Within ML-r²SCAN, LaMgAuCu [No. 216] is found to have a unscreened plasma energy of free electrons of 5.0 eV.
Within ML-r²SCAN, Pd$_{3}$AgAu$_{3}$ [No. 176] is found to have a unscreened plasma energy of free electrons of 4.8 eV.
LuPd2Si2 [I4/mmm] was studied in ML-r²SCAN, where its unscreened plasma energy of free electrons equals 5.6 eV.
Within ML-r²SCAN, Ca$_{4}$Ga$_{4}$Sb$_{4}$Ir$_{8}$Au [No. 143] is found to have a unscreened plasma energy of free electrons of 2.8 eV.
Hf5Ru4Ga [P4/mmm] was studied in ML-r²SCAN, where its unscreened plasma energy of free electrons equals 3.0 eV.
Y$_{2}$AlFeCoPt$_{2}$Rh [No. 63] was studied in ML-r²SCAN, where its unscreened plasma energy of free electrons equals 3.0 eV.
Within ML-r²SCAN, VWTa [No. 8] is found to have a unscreened plasma energy of free electrons of 6.1 eV.
Within ML-r²SCAN, Sr$_{2}$NiZnAl$_{2}$ [No. 72] is found to have a unscreened plasma energy of free electrons of 3.5 eV.
Within ML-r²SCAN, HfTa2NiRhAu9 [C2/m] is found to have a unscreened plasma energy of free electrons of 3.3 eV.
ZrIr$_{4}$Zn$_{2}$Pt [No. 123] was studied in ML-r²SCAN, where its unscreened plasma energy of free electrons equals 4.1 eV.
Within ML-r²SCAN, Ti3Nb2Sn3 [P-62m] is found to have a unscreened plasma energy of free electrons of 2.5 eV.
Within ML-r²SCAN, Sc$_{3}$Al$_{2}$Ga$_{4}$ [No. 12] is found to have a unscreened plasma energy of free electrons of 3.9 eV.
DyHf2Ti9 [P4/mmm] was studied in ML-r²SCAN, where its unscreened plasma energy of free electrons equals 2.9 eV.
CaSc2AlIn2Ga12 [Amm2] was studied in ML-r²SCAN, where its unscreened plasma energy of free electrons equals 5.0 eV.
Within ML-r²SCAN, Ba$_{2}$CoIrGe$_{2}$ [No. 72] is found to have a unscreened plasma energy of free electrons of 2.2 eV.
MnInZnSn [F-43m] was studied in ML-r²SCAN, where its unscreened plasma energy of free electrons equals 5.7 eV.
SY$_{2}$Au$_{2}$Zn$_{2}$Si$_{4}$ [No. 71] was studied in ML-r²SCAN, where its unscreened plasma energy of free electrons equals 3.6 eV.
Pd$_{8}$AuP$_{2}$ [No. 12] was studied in ML-r²SCAN, where its unscreened plasma energy of free electrons equals 4.1 eV.
Within ML-r²SCAN, Sc$_{2}$Au$_{2}$Sn [No. 15] is found to have a unscreened plasma energy of free electrons of 2.8 eV.
Within ML-r²SCAN, Ba$_{3}$YAl$_{8}$ [No. 129] is found to have a unscreened plasma energy of free electrons of 3.1 eV.
TiCo2As2 [I4/mmm] was studied in ML-r²SCAN, where its unscreened plasma energy of free electrons equals 3.1 eV.
Within ML-r²SCAN, Na$_{2}$Zr$_{7}$AlIn$_{2}$Ru$_{4}$ [No. 166] is found to have a unscreened plasma energy of free electrons of 2.5 eV.
PtMn2 [P4/mmm] was studied in ML-r²SCAN, where its unscreened plasma energy of free electrons equals 3.8 eV.
MoSbS$_{4}$ [No. 143] was studied in ML-r²SCAN+rVV10, where its unscreened plasma energy of free electrons equals 1.6 eV.